ML-r2SCAN+rVV10 predicts that Ca₃Fe₂O₅ in Immm has a shear modulus G of 72 GPa.